{"compound": "ScSbSe3", "space_group": "Pnma", "system": "Sb on Se's site", "method": "ML-DD-RSH-CAM", "remark": "further charges may be stable", "transition level ε(0/1−) measured from the VBM [eV]": 0.54}
{"compound": "TmLu3Ta2O12", "space_group": "P-1", "system": "Mn on Ta's site", "method": "ML-DD-RSH-CAM", "remark": "further charges may be stable; 4f levels left out", "transition level ε(0/1−) measured from the VBM [eV]": 1.43}
{"compound": "CdCu2SiTeSe3", "space_group": "Cm, #8", "system": "lithium-for-cadmium substitution", "method": "ML-r2SCAN with HSE06 band edges", "remark": "further charges may be stable", "transition level ε(0/1−) measured from the VBM [eV]": 0.05}
{"compound": "CdCu2GeS4", "space_group": "Pmn2_1, #31", "system": "antimony-for-germanium substitution", "method": "ML-r2SCAN with HSE06 band edges", "remark": "further charges may be stable", "transition level ε(0/1−) measured from the VBM [eV]": 1.23}
{"compound": "AgCsF6", "space_group": "P4_2/mcm, #132", "system": "oxygen-for-fluorine substitution", "method": "ML-r2SCAN with HSE06 band edges", "remark": "further charges may be stable", "transition level ε(0/1−) measured from the VBM [eV]": 3.31}
{"compound": "LaScO3", "space_group": "Pnma", "system": "N on Sc's site", "method": "ML-r2SCAN with HSE06 band edges", "remark": "further charges may be stable", "transition level ε(0/1−) measured from the VBM [eV]": 3.34}
{"compound": "Zn3SrS4", "space_group": "P-43m, #215", "system": "zinc-on-sulfur antisite defect", "method": "ML-r2SCAN with HSE06 band edges", "remark": "further charges may be stable", "transition level ε(0/1−) measured from the VBM [eV]": 2.65}
{"compound": "Si18H32TiB6O8", "space_group": "C2, #5", "system": "oxygen vacancy", "method": "ML-HSE06", "remark": "further charges may be stable", "transition level ε(0/1−) measured from the VBM [eV]": 2.75}
{"compound": "Tl2HfSe3", "space_group": "P21/m", "system": "N on Se's site", "method": "ML-HSE06", "remark": "further charges may be stable", "transition level ε(0/1−) measured from the VBM [eV]": 0.00}
{"compound": "AlSr3P3", "space_group": "Cmce, #64", "system": "phosphorus-on-aluminum antisite defect", "method": "ML-HSE06", "remark": "further charges may be stable", "transition level ε(0/1−) measured from the VBM [eV]": 1.65}
{"compound": "Bi2CaBa2", "space_group": "Cmc2_1, #36", "system": "lithium-for-calcium substitution", "method": "ML-r2SCAN+rVV10 with HSE06 band edges", "remark": "further charges may be stable", "transition level ε(0/1−) measured from the VBM [eV]": 0.08}
{"compound": "Be4Ta2O9", "space_group": "P63/m", "system": "interstitial O", "method": "ML-r2SCAN with HSE06 band edges", "remark": "further charges may be stable", "transition level ε(0/1−) measured from the VBM [eV]": 2.69}